Estimated by a model fitted to DFT

According to surrogate DFT-r2SCAN, interstitial Co (Co_i) diffusion in corundum Al2O3 (+2 charge state) has a migration barrier of 3.16 eV.
At the surrogate DFT-r2SCAN level, Au migration by the interstitial mechanism in Ge (Fd-3m) (diamond-cubic, charge +1) shows a migration barrier of 0.18 eV.